compound & symmetry & functional & energy of formation [eV per atom] \\
\hline
Mg$_2$Zn$_4$Ag$_3$Pd & P$\bar{1}$ & ML-r2SCAN & -0.18 \\
CoRh5Al4 & P4/mmm & ML-r2SCAN & -0.92 \\
SmCo4B4 & P42/n & ML-r2SCAN & -0.42 \\
Hf$_7$Ta$_2$N$_9$ & Fm$\bar{3}$m & ML-r2SCAN & -1.67 \\
Sc$_7$PtIn$_2$Al$_2$ & Pm & ML-r²SCAN+rVV10 & -0.60 \\
Li$_7$Mn$_2$Fe$_9$O$_{19}$ & P$\bar{1}$ & ML-r²SCAN+U+rVV10 & -1.90 \\
BaCaN & R3m & ML-r²SCAN+rVV10 & -0.72 \\
Ce$_2$Mn$_2$SiGe$_3$ & Cmcm & ML-r2SCAN & -0.66 \\